ML-r2SCAN gives LaMg2GaO5 [I4/mcm] a gap slope with pressure of 19 meV/GPa.

ML-r2SCAN predicts that K12RbTi3Cu3O14 [R-3] has a gap slope with pressure of 79 meV/GPa.

ML-r2SCAN gives Ca4OTe3 [P2/c] a gap slope with pressure of -54 meV/GPa.

ML-r2SCAN predicts that TaHoO4 [I41/amd] (remark: 4f levels left out) has a gap slope with pressure of 4 meV/GPa.

ML-r2SCAN gives copper scandium selenide (CuScSe2) [P3m1] a gap slope with pressure of -24 meV/GPa.

ML-r²SCAN+rVV10 predicts that the Ce-Au-Bi compound Ce3Au3Bi4 [I-43d] has a gap slope with pressure of -4 meV/GPa.

ML-r2SCAN predicts that Ni2RhNbO6 [R-3] has a gap slope with pressure of 4 meV/GPa.

ML-r2SCAN gives Li4Be3(AsO4)3Br [P-43n] a gap slope with pressure of 69 meV/GPa.

ML-r2SCAN predicts that RbSbAs2O6 [C2/c] has a gap slope with pressure of -9 meV/GPa.

ML-r²SCAN+rVV10 gives C4H8Br2GaO2 [Pnma] a gap slope with pressure of -1 meV/GPa.

ML-r2SCAN predicts that mercury antimonide (HgSb2) [P43212] has a gap slope with pressure of 86 meV/GPa.

ML-r2SCAN gives CsBa3SbH4 [Pm-3m] a gap slope with pressure of -35 meV/GPa.